Estimates, from a fitted model

The ML-estimated fusion temperature of Co₂PbTi has a value of 1600 K.

The ML-estimated fusion temperature of CdN₂Sr₂ has a value of 1300 K.

The ML-estimated fusion temperature of MoO₄Zr has a value of 2000 K.

The ML-estimated fusion temperature of CrAu₃.₆Pt₀.₄ has a value of 1600 K.

The ML-estimated fusion temperature of AgBCa₂Se₄ has a value of 940 K.

The ML-estimated fusion temperature of As₂Na₂Ni has a value of 880 K.